Estimates, from a fitted model

Columns: ML-estimated static dielectric constant; ML-estimated bulk modulus [gigapascals]; ML-estimated band gap [eV]; ML-estimated isotropic shear modulus [GPa]
Pr2ZnO4, 23.9 129 3.76 58
BaCu(OH)4·H2O, 8.9 37.2 3.08 18.4
tetragonal La0.1Y0.9VO4 (I41/amd), 10.5 127 3.69 49.1
BaCd3Ru4O12, 24.7 185 0.22 62
PF3, 5.1 5.1 7.72 3.73
TiH6Br4O3, 7.1 12.6 2.61 7.1
CaCo0.92Al0.096Rh0.064Si1.92O6, 8.4 121 3.61 66
HoTaS4, 18.7 67 1.65 29.2
hexagonal SbCsGe3O9 (P-6c2), 7.7 80 4.53 38.0
Ca2PtWO6, 19.9 158 2.10 67
Al3Zn3As5, 13.7 68 1.68 39.8
Ca0.8Ba0.2Te, 11.0 38.4 3.34 23.6
AgCO, 8.0 47.1 2.61 17.4
LiLaS2Cl8, 6.7 20.0 3.97 8.1
GaAs0.98Bi0.02, 13.4 73 1.22 45.3
Ca4PrLa3O10, 25.4 111 5.15 57
Sr3CaTa2O9, 25.8 126 4.61 73
AsO2F, 7.3 28.2 4.76 23.0
monoclinic BeTiNb2O8 (P2/c), 30.3 190 3.40 81
SrGeSnO5, 14.1 106 4.26 49.4
P21/m Ba3GeO2(PO4)2, 9.5 71 5.77 36.3
LiCdVO4, 9.7 84 3.18 35.3
Sr2ZnGe2S7, 9.0 46.7 3.27 21.9
Ca2BiSbO6, 22.3 128 3.03 62
Mn2MgWO6, 18.2 149 2.49 67
TbBiO3, 29.3 91 2.84 44.4
MnTeO3, 13.3 58 3.51 28.6
VZn2BrO7, 8.5 45.9 3.23 21.3
TaZrErO6, 24.4 168 4.49 86
Mn2V2O6.86Se0.14, 13.1 95 1.79 33.9
Zn0.21Ca0.79O, 12.8 122 5.24 71
LiBrO3, 6.6 30.4 5.66 19.4